Estimates from a network trained on simulations:

NbSi2 on F-terminated diamond(110) was studied in ML-r2SCAN with HSE06 band edges (remark: this method failed a lab check), where its electron barrier equals 1.01 eV.

Within ML-r2SCAN with HSE06 band edges, a HfCo/AlGaAs2(110) stack (remark: this method failed a lab check) is found to have an electron barrier of 0.71 eV.

Within ML-r2SCAN with HSE06 band edges, an YGa6/ZnO(000-1) stack (remark: this method failed a lab check) is found to have an electron barrier of -0.04 eV.

a Be4B/AlN(10-10) stack was studied in ML-r2SCAN with HSE06 band edges (remark: this method failed a lab check), where its electron barrier equals 2.58 eV.

RuB2 on AlN(000-1) was studied in ML-r2SCAN with HSE06 band edges (remark: this method failed a lab check), where its electron barrier equals 1.79 eV.

an ErAu/AlN(000-1) stack was studied in ML-r2SCAN with HSE06 band edges (remark: this method failed a lab check; 4f levels left out), where its electron barrier equals 2.00 eV.

Within ML-r2SCAN with HSE06 band edges, Nb3Os on ZnO(000-1) (remark: this method failed a lab check) is found to have an electron barrier of 0.17 eV.

Within ML-r2SCAN with HSE06 band edges, a Hf2Si/ZnTe(001) stack (remark: this method failed a lab check) is found to have an electron barrier of 1.21 eV.